# Properties predicted by machine learning for known or invented materials (not simulated directly)

| formula | symmetry | theory | ε″ (interband, 1 eV) |
|---|---|---|---|
| Sc8C3P2 | C2/m | ML-DFT (r2SCAN) | 14.4 |
| Y3Zr2InGe2Pd4F5 | P4/mbm | ML-DFT (r2SCAN) | 12.4 |
| Sr2Pd2ScAl | Ibam | ML-DFT (r2SCAN) | 25.7 |
| Ag3Cu2Zn | P1 | ML-DFT (r2SCAN) | 18.4 |
| AlVB4 | Pbam | ML-DFT (r2SCAN) | 28.5 |
| Ag4AsSe5 | I4 | ML-DFT (r2SCAN) | 18.5 |
| La6Zr9Al10Ga5 | R3m | ML-DFT (r2SCAN) | 38.4 |
| ScMn4Ti3 | P4/mmm | ML-DFT (r2SCAN) | 23.9 |
| ordered Sc3PTe0.5Se1.5 | C2/m | ML-DFT (r2SCAN) | 13.4 |
| Zr2Nb2As9RhPb3 | R3 | ML-DFT (r2SCAN) | 29.3 |
| La2C | P-3m1 | ML-r2SCAN+rVV10 | 16.4 |
| Sc5MnNi4 | P4/mmm | ML-DFT (r2SCAN) | 20.1 |
| Sc6Nb3C8 | P-1 | ML-DFT (r2SCAN) | 16.3 |
| Ba15Zn10In8Sb12Pd10 | P-3m1 | ML-r2SCAN+rVV10 | 12.1 |
| Y3Sc2MnPd4Pb3 | P4/mmm | ML-DFT (r2SCAN) | 29.1 |
| Mo2Rh3Sn | C2/m | ML-DFT (r2SCAN) | 51.7 |